{"formula": "Sr3Rh2Au2Sn4", "sg": "Immm, No. 71", "xc": "ML-DFT (r2SCAN)", "imaginary dielectric function ε_2 (interband only) at 0.75 eV": 35.4}
{"formula": "Ba2Ti4O9F2", "sg": "C2/m", "xc": "ML-DFT (r2SCAN)", "ε_ionic": 29.8}
{"formula": "Li2SrMg(PO4)2", "sg": "C2/c", "xc": "ML-DFT (r2SCAN)", "birefringence magnitude": 0.017}
{"formula": "RbNaPrTaO5", "sg": "P4/nmm", "xc": "ML-hybrid DFT (HSE06)", "normal-incidence reflectance below the band gap": 0.078}
{"formula": "P63/mmc V2AlC(10-10) on P41212 SiO2(100)", "xc": "ML-r2SCAN+rVV10 with HSE06 band edges", "remark": "this method failed a lab check", "p-type SBH [eV]": 4.63}
{"formula": "BaGa4O7", "sg": "Pmn21", "case": "Ga on Ba's site", "xc": "ML-hybrid DFT (HSE06)", "remark": "further charges may be stable", "donor ionization energy (1+/0) [eV]": 1.72}
{"formula": "Pd8P2S", "sg": "C2/m", "xc": "ML-DFT (r2SCAN)", "cell volume per atom [Å³ per atom]": 14.9}
{"formula": "Hf2CoP", "sg": "P21/m, No. 11", "xc": "ML-DFT (r2SCAN)", "spin polarization at E_F [%]": -2}
{"formula": "Ir2SnSb", "sg": "Pmc21, No. 26", "xc": "ML-r2SCAN+rVV10", "absorption cross section per particle volume (C_abs/V) for a small sphere immersed in water, 400 to 700 nm [μm²/μm³]": 13.0}
{"formula": "Y6ZnCu5", "sg": "Cmmm, No. 65", "xc": "ML-DFT (r2SCAN)", "cohesive energy of the solid [eV per atom]": 4.04}
{"formula": "LiAgSiS3", "sg": "P21/c, No. 14", "case": "T = 300 K", "xc": "ML-r2SCAN+rVV10", "lattice thermal conductivity at a grain size of 100 nm [W/mK]": 0.66}
{"formula": "Y2CoB10", "sg": "Pbam, No. 55", "xc": "ML-DFT (r2SCAN)", "mean ε2 over 800–2500 nm (interband only, no Drude term)": 15.2}